Compound  Symmetry  Functional  me* [m₀]
Si2Ge12Pb2O19  Pmmm  ML-HSE06 with spin-orbit coupling where it matters, over all directions  0.74
K2CdZn2O4  P21, No. 4  ML-DFT (r2SCAN)  0.32
HgInKF4  C2/m, No. 12  ML-r²SCAN+rVV10  0.72
Cs4MgP2  R3m, No. 160  ML-r²SCAN+rVV10  0.29
Au3GaS3  R3c, No. 161  ML-DFT (r2SCAN)  0.42
CaCr2Te4  Fd-3m, No. 227  ML-r²SCAN+rVV10  0.69
Na2Li(NH2)3  P42/m  ML-DFT (r2SCAN)  0.50
ordered In0.5Ga0.5O  Pbca, No. 61  ML-DFT (r2SCAN)  0.43
Ba2Mg2Nd2Cu6O13  Fmm2, No. 42  ML-DFT (r2SCAN)  1.20
CoSbSe  P213, No. 198  ML-r²SCAN+rVV10  2.64
CsLi2Cl3·2H2O  C2/c, No. 15  ML-DFT (r2SCAN)  0.45
CsCdGeAs2  P-1, No. 2  ML-r²SCAN+rVV10, without spin-orbit coupling, over all directions  0.52
ZnGa4Se7  Pmn21, No. 31  ML-r²SCAN+rVV10  0.221
CaZn3(CO3)4  P-1, No. 2  ML-r²SCAN+U  0.87
AgHg2AuF8  I4/mcm, No. 140  ML-DFT (r2SCAN)  1.46
BaCoWO6  C2, No. 5  ML-r²SCAN+U  15.6
C13H9KO4  P21, No. 4  ML-r²SCAN+rVV10  6.8
Mg2CdTeSe2  Cmc21, No. 36  ML-DFT (r2SCAN)  0.195
LiGeBr3  R3c  ML-r²SCAN+rVV10  0.85
Sr4Zr3O10  Pbca  ML-DFT (r2SCAN)  0.84
Sr3TeS2  P-3m1, No. 164  ML-r²SCAN+rVV10  0.40
BaSb2O4  C2/m  ML-r²SCAN+rVV10  0.99
Ra2SrMg2S5O4  P3121  ML-HSE06 with spin-orbit coupling where it matters, over all directions  0.56
Sn2ZrTiO6  R3, No. 146  ML-DFT (r2SCAN)  5.4
NaMn3O6  Cmcm  ML-r²SCAN+U  2.8
LiY2AgS4  P2/m, No. 10  ML-DFT (r2SCAN)  0.61
NdGaO3  Pcca  ML-r²SCAN+rVV10, without spin-orbit coupling, over all directions  0.43
Cs3HfOF5  P21  ML-DFT (r2SCAN)  0.50
C27H29NO6S  P1, No. 1  ML-r²SCAN+rVV10  11.3
HfPtPb  F-43m, No. 216  ML-DFT (r2SCAN)  0.34
RbRhSeO6  Ama2, No. 40  ML-DFT (r2SCAN)  8.4
Sn(NH3)2F4  P21/c, No. 14  ML-r²SCAN+rVV10  0.61